Ti₄₇NiBeGe₄₇ (Pm); ML-r2SCAN meta-GGA; predicted band gap 0.0 eV
La₅Ga₂Bi₂ (Cmce); ML-r2SCAN meta-GGA; formation energy per atom -0.9 eV per atom